Learned estimates of DFT results (not calculations).

We ran ML-r²SCAN on trigonal Ba1 F6 Sr1 Zn1 (space group #163) and found that its predicted electronic band gap is 5.90 eV.

When the (11-20) surface of Al2SeS (space group P3m1) is calculated with ML-r2SCAN+rVV10, the ionisation energy is 5.56 eV.

When the tetragonal As3 Cr5 (213) surface (space group #140) is calculated with ML-BEEF-vdW, on RPBE's structures, the ΔE$_{ads}$ of Cl* (DFT, BEEF-vdW) is -1.42 eV.

We ran ML-r²SCAN on cubic Ni2 Ti3 V1 (space group #227) and found that its bulk modulus B$_{0}$ is 155 GPa.

When La$_{2}$O$_{3}$(01$\bar{1}$1) (P$\bar{3}$m1) deposited on SrTiO$_{3}$(100) (Pm$\bar{3}$m), lattice match 2 is calculated with ML-r2SCAN+rVV10 with HSE06 band edges, the VBO (La$_{2}$O$_{3}$ relative to SrTiO$_{3}$) is 0.10 eV.

We ran ML-r²SCAN on monoclinic B31 N32 Ni1 (space group #5) and found that its direction-averaged phonon thermal conductivity of the isotopically pure crystal at 300 K from the Boltzmann transport equation with r2SCAN is 78 W/m·K.

When Ca3MoO6 (space group R3) is calculated with ML-TASK, the predicted electronic band gap is 3.41 eV.

We ran ML-RPBE on the tetragonal Hg1 Se2 Zn1 (001) surface (space group #115) and found that its RPBE-calculated hydrogen adsorption energy ΔE_H* is 1.24 eV.

We ran ML-r2SCAN+rVV10 with HSE06 band edges on interstitial H in SrLaAsSe (space group R3m) (in the growth that favours it most) (remark: further charges may be stable) and found that its E$_{form}$ (E$_{F}$ at midgap) is 1.07 eV.

We ran ML-r2SCAN+rVV10 with HSE06 band edges on 1L-MoSSe (Se side down) supported on Sb(01$\bar{1}$2) (remark: this method failed a lab check) and found that its electron injection barrier is 0.71 eV.

We ran ML-r²SCAN on a MoCa gate on ZrO$_{2}$ (remark: a learned potential made the glass; this method failed a lab check) and found that its Φ$_{m}$,eff is 3.56 eV.

When monoclinic Al1 H7 O7 Sr2 (space group #15) is calculated with ML-HSE06, the predicted electronic band gap is 6.19 eV.

We ran ML-r²SCAN on rhombohedral Ga3 In7 (space group #155) and found that its predicted electronic band gap is 0.00 eV.

We ran ML-r²SCAN on K2ThTi2O7 (space group Cmc21) and found that its predicted electronic band gap is 2.91 eV.

When H at an interstitial site ($\mathrm{H_{i}}$) in orthorhombic Au1 Ba1 F1 S1 (space group #67) (Δμ at the growth limit of lowest defect ΔH$_{f}$) is calculated with ML-r2SCAN with HSE06 band edges (remark: further charges may be stable), the E$_{form}$ (E$_{F}$ at midgap) is 2.05 eV.

When NaVO3 (space group C2/c) is calculated with ML-r2SCAN+U, the predicted electronic band gap is 3.60 eV.

We ran ML-HSE06 + SOC on the interface of InAsSb (Sb fraction 0.25) with In$_{0.3125}$Al$_{0.6875}$As$_{0.0625}$P$_{0.9375}$, coherently strained to (110)-oriented GaAs (remark: this method failed a lab check) and found that its CBO (In$_{0.3125}$Al$_{0.6875}$As$_{0.0625}$P$_{0.9375}$ relative to InAs$_{0.75}$Sb$_{0.25}$) is 0.76 eV.

When a S vacancy ($\mathrm{V_{S}}$) in orthorhombic In4 S5 Se1 (space group #59) is calculated with ML-r2SCAN+rVV10 with HSE06 band edges (remark: further charges may be stable), the trap level E$_{t}$ − E$_{v}$ (-/0) is 1.50 eV.

When β-Al0.75In0.5Ga0.75O3/β-In0.25Ga1.75O3 on β-AlGaO3(010) is calculated with an ML model of a dielectric-dependent hybrid + SOC (remark: this method failed a lab check), the CBO (β-In$_{0.25}$Ga$_{1.75}$O$_{3}$ relative to β-Al$_{0.75}$In$_{0.5}$Ga$_{0.75}$O$_{3}$) is -0.16 eV.

We ran ML-r²SCAN on monoclinic Bi6 F25 Fr3 Po1 (space group #14) (remark: without LO-TO splitting) and found that its highest-frequency Γ mode without LO–TO splitting is 499 cm^-1.

We ran ML-HSE06 on monoclinic O1 S1 Se2 Sn4 (space group #10) and found that its predicted electronic band gap is 0.00 eV.

When a crystalline NiW gate on HfO$_{2}$, with 4.5 O/nm² at the interface is calculated with ML-r²SCAN (remark: a learned potential made the glass), the unrelaxed W$_{ad}$ is 2.95 J m-2.

When Al on the Ge site ($\mathrm{Al_{Ge}}$) in triclinic Cu2 Ge3 In2 S8 Se4 Te1 (space group #2) is calculated with ML-HSE06 (remark: further charges may be stable), the trap level E$_{t}$ − E$_{v}$ (-/0) is 0.29 eV.

When rhombohedral O2 Rb1 Tb1 (space group #166) is calculated with ML-r2SCAN+rVV10 (remark: without LO-TO splitting), the highest-frequency Γ mode without LO–TO splitting is 478 cm^-1.